Properties predicted by machine learning

1. Cs2NaTaO4 [P21/m], at 300 K: ML-r²SCAN κ_L (isotopically pure) 0.8 W/mK